Surrogate-model predictions

P on O's site next to interstitial Li in monoclinic HfO2 was studied in estimated HSE06, where its binding energy for P_O(+1) + Li_i(+1) → P_O–Li_i(+2) equals 0.11 eV. The Ga_Sc-H_i pair in bixbyite Sc2O3 was studied in ML-predicted HSE06, where its energy lowering upon pairing, Ga_Sc(0) + H_i(+1) → Ga_Sc–H_i(+1) equals 0.31 eV. Within estimated HSE06, C occupying one O site next to Zr at a site normally held by Ge in rutile GeO2 (remark: shallow levels aren't counted) is found to have a +4/+2 charge-state transition energy above the VBM of 1.46 eV. S on Si's site next to interstitial Li in 4H-SiC was studied in ML-HSE06 (remark: shallow levels aren't counted), where its depth of the +2/+1 level below the CBM equals 1.82 eV. Within ML-HSE06, P at a Ga site paired with a Mn interstitial in zinc-blende GaAs is found to have an energy released by the reaction P_Ga(+2) + Mn_i(+1) → P_Ga–Mn_i(+3) of -0.47 eV. The Cl_N substitutional defect paired with the Zn-on-Al substitution at nearest-neighbour distance in wurtzite AlN was studied in ML-predicted HSE06 (remark: shallow levels aren't counted), where its CBM-referenced depth of ε(+1/-1) equals 0.36 eV. Within ML-predicted HSE06, a V_Al vacancy paired with a Mn_i interstitial in rhombohedral LaAlO3 is found to have an association energy for v_Al(-1) + Mn_i(+3) → v_Al–Mn_i(+2) of 4.09 eV. Within ML-predicted r2SCAN, migration of interstitial zinc in Si3N4 (P63/m) (β-phase, charge 0) is found to have a migration barrier of 0.14 eV. Within surrogate HSE06, Cr at an interstitial site directly beside a single H interstitial in α-Al2O3 (R-3c) is found to have a binding energy (positive if they attract) (Cr_i(+3) + H_i(+1) → Cr_i–H_i(+4)) of -0.97 eV. A F_O substitution paired with K in place of one Si atom in hafnon, HfSiO4 was studied in surrogate HSE06, where its charge-neutral pair binding energy equals 6.89 eV. Al at a site normally held by Zr paired with Si on the Zr sublattice at nearest-neighbour distance in monoclinic ZrO2 (P21/c) was studied in surrogate HSE06, where its binding energy for E_F pinned at mid-gap equals 0.68 eV. The C_N-La_Ga pair in wurtzite GaN (P63mc) was studied in ML-estimated HSE06, where its binding energy (positive if they attract) (C_N(0) + La_Ga(0) → C_N–La_Ga(0)) equals 0.41 eV. Sc on the Hf sublattice and the W_Hf substitutional defect on neighbouring sites in Hf0.5Zr0.5O2 in hafnia's polar orthorhombic form, with Hf and Zr in alternate (001) planes was studied in estimated HSE06 (remark: shallow levels aren't counted), where its -4/-5 thermodynamic level below the CBM equals 0.14 eV. Migration of interstitial gold in YOF (R-3m) (rhombohedral, charge -1) was studied in ML-r2SCAN, where its energy barrier for diffusion (excluding formation) equals 1.41 eV. The nearest-neighbour pair of the Si vacancy and the Cd_Si substitutional defect in α-quartz SiO2 was studied in ML-predicted HSE06, where its energy gain upon Cd_Si(-1) + v_Si(0) → Cd_Si–v_Si(-1) equals 2.73 eV. O on N's site next to interstitial K in h-BN was studied in surrogate HSE06 (remark: shallow levels aren't counted), where its energy of the +1/0 transition above the valence band top equals 3.5 eV. As on the P site paired with a P vacancy with charge +1 in GaP (zinc-blende) was studied in estimated r2SCAN, where its kinetic barrier to long-range diffusion equals 2.83 eV. Within surrogate HSE06, Fe interstitial [0] in β-Ga2O3 is found to have a diffusion barrier of 0.23 eV.